Machine-learning estimates, not calculations

| crystal | functional | work of separation [J/m2] |
|---|---|---|
| zircon-type ZrSiO4 (110) on a cubic KCl (100) substrate | ML-r2SCAN+rVV10 | 0.4 |
| cubic LaRh2 (110) on a tetragonal FeNi (100) substrate | ML-r2SCAN+rVV10 | 3.6 |